* amorphous (B2O3)0.441(La2O3)0.254(SiO2)0.305: ML-r2SCAN meta-GGA (remark: a learned potential made the glass) static dielectric constant 10